Surrogate-model predictions

Nb₂Se₉(001) covered by Ag(110) / ML-estimated r2SCAN+rVV10 (remark: this method failed a lab check: work of separation) / work of separation: 0.83 J/m²
Mo₃Ga(111) covered by LaMg₂(111) / ML-estimated r2SCAN+rVV10 / work of separation: 3.03 J/m²
MoP(101̄0) covered by Nb₃B₂(110) / ML-estimated r2SCAN+rVV10 / work of separation: 4.56 J/m²
triclinic HfZrO₄(001) [baddeleyite (001)] covered by cubic ZnS(110) / ML-estimated r2SCAN+rVV10 / work of separation: 0.7 J/m²